Estimates for ideal, clean interfaces

Task: estimate the surrogate r2SCAN+rVV10 result for Cmcm TaB(010) on R-3 MgPSe3(0001) (remark: this method failed a lab check: work of separation).
Answer: interfacial work of separation 3.03 J m⁻²

Task: estimate the surrogate r2SCAN+rVV10 result for a RbLaSe2(10-14)/SnTe(110) junction.
Answer: interfacial work of separation 0.47 J m⁻²

Q: What does surrogate r2SCAN+rVV10 give for Fd-3m ScNi2(111) on R-3m Sb2Te2Se(0001) (remark: this method failed a lab check: work of separation)?
A: The interfacial work of separation is 2.13 J m⁻².

Q: What does surrogate r2SCAN+rVV10 give for a SnSe2(0001)/InSe(0001) (P-6m2) junction?
A: The interfacial work of separation is 0.27 J m⁻².

Task: estimate the surrogate r2SCAN+rVV10 result for a Nb3B2(100)/HfSiO4(100) junction (remark: this method failed a lab check: work of separation).
Answer: interfacial work of separation 2.02 J m⁻²

Q: What does surrogate r2SCAN+rVV10 give for Pn-3m Ag2O(110) on R-3c Al2O3(01-12)?
A: The interfacial work of separation is 1.44 J m⁻².

Task: estimate the surrogate r2SCAN+rVV10 result for an YB12(111)/Li2Te(111) junction (remark: this method failed a lab check: work of separation).
Answer: interfacial work of separation 0.8 J m⁻²

Task: estimate the surrogate r2SCAN+rVV10 result for a Ca2Si(011)/ScNiSb(110) junction.
Answer: interfacial work of separation 1.45 J m⁻²

Task: estimate the surrogate r2SCAN+rVV10 result for P63/mmc Zr(0001) on R-3c GaF3(0001) (remark: this method failed a lab check: work of separation).
Answer: interfacial work of separation 3.03 J m⁻²

Q: What does surrogate r2SCAN+rVV10 give for I4/mmm Ba4Sb2O(001) on R-3m Sb2Te2Se(0001)?
A: The interfacial work of separation is 0.43 J m⁻².

Task: estimate the surrogate r2SCAN+rVV10 result for a rhombohedral Al2O3(01-12)/SmSI(0001) junction.
Answer: interfacial work of separation 0.27 J m⁻²

Q: What does surrogate r2SCAN+rVV10 give for a BeAl2O4(100)/Si3Ge(210) [diamond structure (310)] junction?
A: The interfacial work of separation is 1.89 J m⁻².